Estimates for ideal, clean interfaces

hexagonal AuSn(10-10)/orthorhombic CaB<sub>2</sub>O<sub>4</sub>(001) by ML-predicted r2SCAN+rVV10 (remark: this method failed a lab check: work of separation) -> work of interfacial separation 0.42 J/m²
cubic SrZrO<sub>3</sub>(100)/cubic ScAuSn(100) by ML-predicted r2SCAN+rVV10 -> work of interfacial separation 1.31 J/m²
H-phase Ti<sub>2</sub>AlN(0001)/NaCl-type KH(110) by ML-predicted r2SCAN+rVV10 (remark: this method failed a lab check: work of separation) -> work of interfacial separation 1.34 J/m²
hexagonal WC(10-10)/spinel ZnCr<sub>2</sub>O<sub>4</sub>(100) by ML-predicted r2SCAN+rVV10 (remark: this method failed a lab check: work of separation) -> work of interfacial separation 1.88 J/m²
monoclinic Nb<sub>6</sub>C<sub>5</sub>(11-1)/body-centered cubic Li(100) by ML-predicted r2SCAN+rVV10 -> work of interfacial separation 2.45 J/m²
Nb(110)/ε-TaN-type TaN(10−11) interface by ML-predicted r2SCAN+rVV10 (remark: this method has passed no lab check, and failed one on pairs that react) -> work of separation (WoS) 4.09 J/m²
I4/mmm Y2BiO2(101) on P63/mmc Zr2InN(0001) by ML-predicted r2SCAN+rVV10 -> work of interfacial separation 2.33 J/m²
hexagonal Hf<sub>2</sub>S(0001)/cubic SnF<sub>3</sub>(111) by ML-predicted r2SCAN+rVV10 (remark: this method failed a lab check: work of separation) -> work of interfacial separation 2.2 J/m²